Calculated results with some random noise added

The C–Sn complex (C(O)–Sn(Hf)) in monoclinic HfO2 was studied in approximate HSE, where its binding energy (positive if they attract) (between neutral defects) equals 0.47 eV.
The Si–vacancy complex (Si(Ga)–V(O)) in beta-Ga2O3 (No. 12) was studied in approximate HSE, where its binding energy (positive if they attract) (Fermi level at the conduction band's bottom) equals -1.02 eV.